Estimated by a model fitted to DFT

ferroelectric orthorhombic HfO2, Sc_Hf–N_O complex by estimated DFT-HSE06 (remark: shallow levels aren't counted) => transition level below conduction band (+3/+2) 4.74 eV
4H-SiC (space group P63mc), B on C's site next to Sn on C's site by ML-predicted DFT-HSE06 (remark: shallow levels aren't counted) => transition level above valence band (+2/+1) 0.16 eV